A machine-learned model estimated all of the following values to approximate the stated functional; they are not calculations or measurements. Some random noise has been added.

With the ML-predicted r2SCAN+rVV10 functional, the interfacial work of separation for an interface holding manganese at a dose of 9.7e14 cm^-2 between Nb(110) and HfSiO₄(101) (zircon structure) (remark: this method failed a lab check: a work of adhesion's change between two substrates) works out to 2.3 J m-2.
ML-predicted r²SCAN predicts the relaxed work of adhesion for Cd(0001)/B-terminated ZrB₂(0001) (aluminium diboride structure) with 11.5 atoms/nm² of oxygen between film and substrate (remark: not checked against measurements) to be 0.23 J m-2.
The value we adopt for the ML-predicted r²SCAN separation energy per unit area (after relaxation, impurity kept on the side that minimizes the energy) of Nb(110) on Si-terminated La₂SiO₅(010) (X1 oxyorthosilicate structure) with 7.3 chlorine atoms per square nanometre where the two meet (remark: not checked against measurements) is 0.0 J m-2.
ML-predicted r²SCAN interfacial segregation energy (energy at the preferred interface site, taking the semiconductor interior as zero) for substitutional phosphorus on the Ge site at the YSi/Ge(001) interface (remark: an idealized interface): -1.9 eV.
For the In-Ti pair (In_Ge–Tiᵢ) in α-Ge, ML-predicted HSE gives the binding energy (positive if they attract) (between neutral defects) as 1.6 eV.
For a system consisting of a pair made of a ruthenium interstitial and a zirconium interstitial in zinc blende indium monophosphide (#216), the ML-predicted HSE binding energy (positive if they attract) (between neutral defects) is 1.9 eV.
